Learned estimates of DFT results (not calculations):

Zr2Ag4Zn3In [Ama2]
functional: ML-r²SCAN
absorption of a small sphere in water (700 to 1350 nm): 5.4 μm²/μm³

Sr5AgZn2 [No. 140]
functional: ML-r²SCAN
absorption of a small sphere in water (700 to 1350 nm): 5.8 μm²/μm³

MnNi2ZnN [No. 123]
functional: ML-r²SCAN
absorption of a small sphere in water (700 to 1350 nm): 6.6 μm²/μm³

V3Zn2C [No. 213]
functional: ML-r²SCAN
absorption of a small sphere in water (700 to 1350 nm): 4.2 μm²/μm³

Ti2AgZn3 [No. 194]
functional: ML-r²SCAN
absorption of a small sphere in water (700 to 1350 nm): 5.1 μm²/μm³

HfBe5 [No. 191]
functional: ML-r²SCAN
absorption of a small sphere in water (700 to 1350 nm): 5.8 μm²/μm³

Zn6InBi [No. 123]
functional: ML-r²SCAN
absorption of a small sphere in water (700 to 1350 nm): 1.4 μm²/μm³

Mn5Zn7Ag6Pt4 [No. 123]
functional: ML-r²SCAN
absorption of a small sphere in water (700 to 1350 nm): 3.8 μm²/μm³

YCuAgAl [No. 99]
functional: ML-r²SCAN
absorption of a small sphere in water (700 to 1350 nm): 5.5 μm²/μm³

LaSc11Ni2C13 [No. 12]
functional: ML-r²SCAN
absorption of a small sphere in water (700 to 1350 nm): 6.8 μm²/μm³

SmNiP3 [No. 65]
functional: ML-r²SCAN
absorption of a small sphere in water (700 to 1350 nm): 5.4 μm²/μm³

Mg2Al2Zn4Ga7O3 [No. 65]
functional: ML-r²SCAN
absorption of a small sphere in water (700 to 1350 nm): 3.1 μm²/μm³

Pd6Zn2Sb [No. 217]
functional: ML-r²SCAN
absorption of a small sphere in water (700 to 1350 nm): 5.0 μm²/μm³

YIr4Zn4 [No. 139]
functional: ML-r²SCAN
absorption of a small sphere in water (700 to 1350 nm): 4.5 μm²/μm³

Sc4TiPtCo2 [No. 166]
functional: ML-r²SCAN
absorption of a small sphere in water (700 to 1350 nm): 5.6 μm²/μm³

SrCe2ZnGa [No. 119]
functional: ML-r²SCAN
absorption of a small sphere in water (700 to 1350 nm): 5.0 μm²/μm³